Estimates for ideal, clean interfaces

Q: What does estimated r2SCAN+rVV10 give for Cmcm YGe(001) on R-3m RbLuSe2(0001) (remark: this method failed a lab check: work of separation)?
A: The work of separation W_sep is 0.2 J m-2.

Q: What does estimated r2SCAN+rVV10 give for Imma BaAg2(011) on I4/mmm HfH2(101)?
A: The work of separation W_sep is 1.15 J m-2.

Q: What does estimated r2SCAN+rVV10 give for PdCoO₂ (01-12)/CoSi (110)?
A: The work of separation W_sep is 2.41 J m-2.

Q: What does estimated r2SCAN+rVV10 give for MgS (100)/ZnV₂O₆ (001)?
A: The work of separation W_sep is 0.52 J m-2.